ML-r2SCAN+rVV10 gives rhombohedral In3Ga4O13As [R-3, #148] an estimated band gap of 1.94 eV.
ML-r²SCAN predicts that monoclinic AuLa4 [Pm, #6] has an estimated band gap of 0.00 eV.